ML estimates for materials that may not exist (not calculations)

Ru(0001) on Ti-ended Ti2SnC(0001) (211 MAX structure) by ML-r²SCAN+rVV10 (remark: this method failed a lab check) -> work of separation 5.7 J/m²
Pd(001) on a ZnF2(110) substrate by ML-r²SCAN+rVV10 (remark: this method failed a lab check) -> work of separation 0.8 J/m²
Al3Sc(111) on a polar orthorhombic hafnia-structured ZrO2(100) substrate by ML-r²SCAN+rVV10 (remark: this method failed a lab check) -> work of separation 1.5 J/m²
Ta(110) on SrF2(110) (fluorite structure) by ML-r²SCAN+rVV10 (remark: this method failed a lab check) -> work of separation 0.7 J/m²
Fe(110) on a Mo2N(101) substrate by ML-r²SCAN+rVV10 (remark: this method failed a lab check) -> work of separation 4.1 J/m²
Ga(010) on a Mo-terminated SrMoO3(001) substrate by ML-r²SCAN+rVV10 (remark: this method failed a lab check) -> work of separation 1.5 J/m²
Ca(111) on AlN(10−10) (wurtzite structure) by ML-r²SCAN+rVV10 (remark: this method failed a lab check) -> work of separation 1.7 J/m²
Cr(110) on a quartz-structured GeO2(0001) substrate by ML-r²SCAN+rVV10 (remark: this method failed a lab check) -> work of separation 1.8 J/m²
Pd(111) on TiSi(110) (FeB structure) by ML-r²SCAN+rVV10 (remark: this method failed a lab check) -> work of separation 4.1 J/m²
TiN(001) on a LiGaO2(010) substrate by ML-r²SCAN+rVV10 (remark: this method failed a lab check) -> work of separation 1.4 J/m²
Ru(0001) on a CdF2(111) substrate by ML-r²SCAN+rVV10 (remark: this method failed a lab check) -> work of separation 1.0 J/m²
CuZn(110) on a Mo2N(100) substrate by ML-r²SCAN+rVV10 (remark: this method failed a lab check) -> work of separation 2.8 J/m²